Surrogate-model predictions

{"formula": "orthorhombic yttrium(III) fluoride", "case": "Ta diffusing interstitially, net charge +5", "xc": "ML-estimated r2SCAN", "migration barrier [eV]": 2.54}
{"formula": "zinc monoselenide", "case": "vacancy-assisted diffusion of substitutional C on Se sites, doubly negative", "xc": "ML-r2SCAN", "migration barrier [eV]": 2.28}
{"formula": "zinc-blende ZnS", "case": "Sb diffusing interstitially, singly negative", "xc": "estimated HSE06", "migration barrier [eV]": 0.84}
{"formula": "SiC", "sg": "F-43m", "case": "Ta migration by the interstitial mechanism, 3C, charge 0", "xc": "surrogate HSE06", "migration barrier [eV]": 1.76}
{"formula": "tetragonal zirconium oxide", "case": "vacancy-assisted diffusion of substitutional N on O sites, singly positive", "xc": "estimated HSE06", "migration barrier [eV]": 1.21}
{"formula": "zinc telluride", "case": "vacancy-assisted diffusion of substitutional As on Zn sites, singly negative", "xc": "ML-predicted HSE06", "migration barrier [eV]": 1.86}
{"formula": "Al2O3", "sg": "C2/m", "case": "C migration by the interstitial mechanism, θ-phase, charge +4", "xc": "ML-estimated r2SCAN", "migration barrier [eV]": 1.77}
{"formula": "polar orthorhombic hafnium dioxide", "case": "vacancy-assisted diffusion of substitutional N on O sites, singly positive", "xc": "ML-predicted r2SCAN", "migration barrier [eV]": 1.27}